Surrogate-model predictions

Crystal, System, Method, Remark, Result
ferroelectric orthorhombic HfO2, potassium–vacancy complex (K_Hf–V_Hf), ML-HSE06, shallow levels aren't counted, (2-/-) charge transition level above the VBM 1.88 eV
Si, carbon–phosphorus complex (C_Si–P_Si), surrogate HSE06, shallow levels aren't counted, (0/+) charge transition level above the VBM 0.66 eV
low quartz (SiO2), nitrogen–nitrogen complex (N_O–N_i), ML-estimated HSE06, shallow levels aren't counted, (2-/0) charge transition level above the VBM 5.59 eV
4H-SiC, chlorine–oxygen complex (Cl_C–O_C), ML-HSE06, shallow levels aren't counted, (-/0) charge transition level above the VBM 2.83 eV